Surrogate-model predictions for materials that may not exist (not calculations):

When PdNi2Bi2 [R-3m] is calculated with ML-DFT (r2SCAN), the maximum Drude plasma frequency is 5.96 eV. When La2CrFe2MoAs4 [I-4m2, tetragonal] is calculated with ML-DFT (r2SCAN), the reflectivity (650 nm) is 46.4 %. When Li2Ho2Ge3 [Cmcm] is calculated with ML-DFT (r2SCAN), the interband part of Im ε(ω) at a photon energy of 3 eV is 15.9. When a neutral missing platinum atom in YTaPt2Sn2 [Pmn21, orthorhombic] (at the Pt-rich extreme) is calculated with ML-DFT (r2SCAN), the change in total magnetization is 0.00 μ_B. We ran ML-DFT (r2SCAN) on Ba6Zn2Rh6Au7 [Cmmm, orthorhombic] and found that its solar-weighted absorptance of an optically thick sample is 47.9 %. When Mn7In3N2 [Cmmm] is calculated with ML-DFT (r2SCAN), the elastic stiffness constant C66 is 56.3 GPa. When Zr3V9Ge10 [Cm, monoclinic] is calculated with ML-DFT (r2SCAN), the DOS at E_F is 0.385 per eV per atom. We ran ML-DFT (r2SCAN) on Y3Pt2 [P-3m1, trigonal] and found that its D(E_F) is 0.594 per eV per atom. We ran ML-DFT (r2SCAN) on Zr10Ni15Sn3Se40 [R3m, rhombohedral] and found that its Debye-averaged speed of sound is 2.27 km s⁻¹. We ran ML-DFT (r2SCAN) on LaAgF4 [P4/mmm] and found that its formation enthalpy with spin-orbit coupling is -3.31 eV atom⁻¹. When Ti3MnC [Cmcm, orthorhombic] is calculated with ML-DFT (r2SCAN), the Young's modulus is 192 GPa. We ran ML-r²SCAN+rVV10 on Si2C2Cl5O2F [P21, monoclinic] and found that its predicted minimum vertical gap between the valence and conduction bands is 5.08 eV. We ran ML-hybrid DFT (HSE06) on Pb4Mn3Ti3O16 [R32] and found that its maximum local magnetic moment is 2.83 μ_B. We ran ML-DFT (r2SCAN) on Ta2Rh5Ir [Pbam, orthorhombic] and found that its solar-weighted absorptance of an optically thick sample is 39.9 %. We ran ML-r²SCAN+rVV10 on ZrGePb2S2O6 [P4mm, tetragonal] and found that its elastic stiffness constant C12 is 84 GPa. We ran ML-DFT (r2SCAN) on Co3Ni2IrPd12 [C2/m, monoclinic] and found that its DOS at E_F is 0.82 per eV per atom. We ran ML-r²SCAN with spin–orbit coupling on Ba2Ti2WS8 [P63/mmc, hexagonal] and found that its conduction-band spin splitting is 0.0 meV. We ran ML-r²SCAN shifted to the HSE06 gap on Zn3GaAc6PO12 [R3m, rhombohedral] and found that its real part of the refractive index at 589 nm with the electric field perpendicular to c is 2.22. We ran ML-DFT (r2SCAN) on GaVF6 [R-3, rhombohedral] and found that its elastic stiffness constant C13 is 32 GPa. When Ba2GaPuI6 [P-1] is calculated with ML-DFT (r2SCAN), the energy separation to the next valence band of the same spin is 0.180 eV. When Zn4Rh2Al3 [P-3m1] is calculated with ML-DFT (r2SCAN), the interband part of Im ε(ω) at a photon energy of 0.5 eV is 37.3. When DyTiO3Cl [C2/m] is calculated with ML-r²SCAN with spin–orbit coupling, the spin-splitting coefficient α for conduction electrons is 0.0000 eV Å. When a calcium-on-indium antisite defect in CaInGaF6 [P3m1, trigonal] (at the chemical potential limit most favorable to the defect) is calculated with ML-r²SCAN with HSE06 band edges (remark: further charges may be stable), the defect formation energy of the +1 charge state for E_F at the valence band edge is -1.40 eV. We ran ML-DFT (r2SCAN) on Y2ZnAs [Amm2, orthorhombic] and found that its DOS at E_F is 0.540 per eV per atom.